Estimated by a model fitted to DFT

Formula, Functional, Remark, Work of separation [J/m²]
monoclinic Ni3Sn4(001) on top of orthorhombic CsO(010), surrogate r²SCAN+rVV10, this method failed a lab check: work of separation, 0.63